Values estimated by a neural network:

Calculations on a (110) slab of Sr9Ca17CuO27 [P42_12] with ML-DFT (r2SCAN) yield an E_surf of 0.8 J/m².
With ML-DFT (r2SCAN), we obtain for amorphous Si62Al26La12 oxide (remark: a learned potential made the glass) an energy of formation of -3.1 eV/atom.
Calculations on Ba2Sc2Se5 [Imma] with ML-r2SCANh yield an enthalpy of formation of -2.2 eV/atom.
Calculations on the CdSe–InxAl1−xAs (x = 0.6875) heterointerface grown on Al0.1875Ga0.8125Sb(001) with ML-HSE06+SOC (remark: this method failed a lab check) yield an Ev(first layer) - Ev(second layer) of -0.7 eV.